Ru2IrO7 (Cc) by ML-r2SCAN+rVV10 => formation energy per atom -1.01 eV per atom